ML estimates for real and hypothetical materials (not calculations)

Formula  Symmetry  Functional  Result
ScRuPtGa  F-43m  ML-r2SCAN  average sound velocity 3.17 km s⁻¹
Rh6Co2MgY4  P-6m2  ML-r2SCAN  spin polarization at the Fermi level -26 %
KSbIF3  C2/m  ML-r2SCAN  energy difference between the first and second conduction bands 0.31 eV
Na2V3  I4/mmm  ML-r2SCAN  elastic stiffness constant C33 55 GPa